Estimates, from a fitted model

For each compound: ML-estimated average atomic volume [Å³]; ML-estimated bulk modulus B [GPa]
Sc3Ru2: 18.58 118
Ba2HgTe3: 37.2 31.9
MnCoIrGe: 13.02 212
Re7B2.32Si0.68: 12.25 361
KEuP2H4CO7: 12.01 37.1
Rb3YV2O8: 17.56 46.6
Sr5Ga4Bi5: 31.5 37.9
Sc5Pt2: 20.8 93